None of the values below was calculated or measured; each is a machine-learned estimate of what the named method would yield. Some random noise has been added.

The ML-estimated r2SCAN+rVV10 functional places the relaxed work of adhesion for the Au(111)/O-terminated delafossite-structured PtCoO2(0001) boundary decorated with a sheet density of 1.3e15 zirconium atoms per cm² (remark: this method has passed no lab check, and failed one on pairs that react) at 5.11 J/m2.
ML-estimated r2SCAN+rVV10 puts the relaxed separation energy per unit area for an interface holding 4.5 atoms of sulfur per square nanometre between Sr(001) and Ti-terminated aluminium diboride-structured TiB2(0001) (remark: this method has passed no lab check, and failed one on pairs that react) at 1.5 J/m2.
Estimated work of separation after relaxation for a layer of In(101) on a substrate of ζ-Fe2N-structured Mo2C(111) with manganese impurities at 6.1e14 cm⁻² sandwiched between them (remark: this method has passed no lab check, and failed one on pairs that react) (ML-estimated r2SCAN+rVV10): 3.2 J/m2.
We report the ML-estimated r2SCAN relaxed separation work (lower of the values for leaving the impurity on the film or on the substrate) for the Cr(110)-on-rock salt-structured VC(001) interface carrying 9.1 atoms of sulfur per square nanometre (remark: not checked against measurements) as 0.27 J/m2.
The table lists the ML-estimated r2SCAN+rVV10 relaxed work of adhesion for the interface between Pt(001) and delafossite-structured PtCoO2(01-12) containing 2.9 chlorine atoms per square nanometre (remark: this method has passed no lab check, and failed one on pairs that react) as 0.93 J/m2.
As for Ce(001) on anti-CdI2-structured Ta2C(01-12) with fluorine impurities at 4.4e14 cm⁻² between them (remark: not checked against measurements), the work of separation after relaxation with ML-estimated r2SCAN comes out at about 2.5 J/m2.
What does ML-estimated r2SCAN give for the work of separation after relaxation of a layer of Au(001) on a substrate of MnP-structured IrSi(011) with sulfur impurities at 6.0e14 cm⁻² sandwiched between them (remark: not checked against measurements)? 0.5 J/m2.
This section concerns the Cr(110)/Co2Si-structured Ni2Si(100) boundary decorated with oxygen at an areal density of 11.6 nm^-2 (remark: not checked against measurements), whose work of separation in ML-estimated r2SCAN is 0.80 J/m2.
As for the TiN(001)/anti-CdI2-structured Ta2C(01-12) interface after the addition of 5.9e14 atoms/cm² of phosphorus (remark: this method has passed no lab check, and failed one on pairs that react), the work of separation (relaxed separated slabs minus the joined interface, per unit area, with the impurity on its preferred side) with ML-estimated r2SCAN+rVV10 comes out at about 0.94 J/m2.
Turning to the W(110)/rutile-structured IrO2(100) interface after the addition of nitrogen at 13.0 atoms per nm² (remark: not checked against measurements), the ML-estimated r2SCAN work of adhesion (energy per area to part the interface into relaxed surfaces, leaving the impurity where the energy is lower) amounts to 2.47 J/m2.
Entry for the interface between Zn(0001) and orthorhombic perovskite-structured LaScO3(100) containing chlorine at a dose of 1.4e15 cm^-2 (remark: not checked against measurements): ML-estimated r2SCAN work of separation (relaxed separated slabs minus the joined interface, per unit area, with the impurity on its preferred side) = 0.45 J/m2.
ML-estimated r2SCAN+rVV10 puts the relaxed interfacial work of separation for the Re(0001)/ZrO2(-111) (baddeleyite type) boundary decorated with 12.8 atoms/nm² of boron (remark: this method failed a lab check: a work of adhesion's change between two substrates) at 1.18 J/m2.
For Ag(001) in contact with olivine-structured BeAl2O4(100) across an interface containing 3.1 atoms/nm² of sulfur (remark: not checked against measurements), we find the ML-estimated r2SCAN relaxed separation work (lower of the values for leaving the impurity on the film or on the substrate) to be 1.04 J/m2.
